# Predictions of a model fitted to DFT for materials that may not exist (not first-principles results)

| formula | method | remark | estimated Tauc gap [eV] |
|---|---|---|---|
| a-Si–Al–Zn–O (22.7 at.% Si, 10.1 at.% Al, 3.2 at.% Zn and 63.9 at.% O) | ML-r2SCAN with HSE06's shift | a learned potential made the glass; this method failed a lab check | 5.72 |
| a-Hf–Ba–Zr–O (25 at.% Hf, 5.6 at.% Ba, 4.6 at.% Zr and 64.8 at.% O) | ML-r2SCAN with HSE06's shift | a learned potential made the glass; this method failed a lab check | 5.43 |
| a-Ta–Bi–Zn–Al–O (14.5 at.% Ta, 12.4 at.% Bi, 5.7 at.% Zn, 2.8 at.% Al and 64.7 at.% O) | ML-r2SCAN with HSE06's shift | a learned potential made the glass; this method failed a lab check | 4.07 |
| a-B–Si–Zr–O (19 at.% B, 15.3 at.% Si, 2.2 at.% Zr and 63.5 at.% O) | ML-r2SCAN with HSE06's shift | a learned potential made the glass; this method failed a lab check | 6.53 |
| amorphous Cu86K9Al5 oxynitride with 17% N | ML-r2SCAN with HSE06's shift | a learned potential made the glass; this method failed a lab check | 2.84 |
| amorphous N41Zr35Hf12P12 oxide | ML-r2SCAN with HSE06's shift | a learned potential made the glass; this method failed a lab check | 4.32 |
| amorphous In22Se51Te27 | ML-r2SCAN with HSE06's shift | a learned potential made the glass; this method failed a lab check | 0.93 |
| amorphous La48Ti36Bi8Hf8 oxide | ML-r2SCAN with HSE06's shift | a learned potential made the glass; this method failed a lab check | 4.27 |
| amorphous Si19Ge12Se69 | ML-r2SCAN with HSE06's shift | a learned potential made the glass; this method failed a lab check | 1.89 |
| a-Ge4Si3Te3 | ML-r2SCAN with HSE06's shift | a learned potential made the glass; this method failed a lab check | 0.60 |
| amorphous Zr30Si25S45 | ML-r2SCAN with HSE06's shift | a learned potential made the glass; this method failed a lab check | 2.11 |
| a-Ta–Zr–O (19.5 at.% Ta, 10.5 at.% Zr and 69.9 at.% O) | ML-r2SCAN with HSE06's shift | a learned potential made the glass; this method failed a lab check | 4.74 |
| amorphous Mo65Ge35 oxynitride with 15% N | ML-r2SCAN with HSE06's shift | a learned potential made the glass; this method failed a lab check | 3.60 |
| a-Zr–Ti–Ta–O (18.1 at.% Zr, 8.4 at.% Ti, 5.8 at.% Ta and 67.6 at.% O) | ML-r2SCAN with HSE06's shift | a learned potential made the glass; this method failed a lab check | 4.39 |
| amorphous P62S38 | ML-r2SCAN with HSE06's shift | a learned potential made the glass; this method failed a lab check | 2.06 |
| a-SiPSeS (atomic ratio Si:P:Se:S = 4:11:83:2) | ML-r2SCAN with HSE06's shift | a learned potential made the glass; this method failed a lab check | 1.51 |
| a-Ti–Bi–Zr–O (22.5 at.% Ti, 10.5 at.% Bi, 2.1 at.% Zr and 64.9 at.% O) | ML-r2SCAN with HSE06's shift | a learned potential made the glass; this method failed a lab check | 3.71 |
| a-Ta–Ti–Zr–O (13.4 at.% Ta, 13.4 at.% Ti, 4.4 at.% Zr and 68.9 at.% O) | ML-r2SCAN with HSE06's shift | a learned potential made the glass; this method failed a lab check | 4.27 |
| a-Ta–Y–Nb–O (17.8 at.% Ta, 11.5 at.% Y, 2.5 at.% Nb and 68.2 at.% O) | ML-r2SCAN with HSE06's shift | a learned potential made the glass; this method failed a lab check | 4.69 |
| a-Nb–Si–O (22.2 at.% Nb, 7.4 at.% Si and 70.4 at.% O) | ML-r2SCAN with HSE06's shift | a learned potential made the glass; this method failed a lab check | 4.31 |
| a-GeAsSbSe (atomic ratio Ge:As:Sb:Se = 36:6:33:25) | ML-r2SCAN with HSE06's shift | a learned potential made the glass; this method failed a lab check | 0.33 |
| SiO$_{2}$-TiO$_{2}$ glass (molar ratio 64:36) | ML-r2SCAN with HSE06's shift | a learned potential made the glass; this method failed a lab check | 4.73 |
| a-SnGeSe (atomic ratio Sn:Ge:Se = 11:24:65) | ML-r2SCAN with HSE06's shift | a learned potential made the glass; this method failed a lab check | 1.33 |
| a-Ta26.4Sc2.1Mg1.2O70.3 | ML-r2SCAN with HSE06's shift | a learned potential made the glass; this method failed a lab check | 4.69 |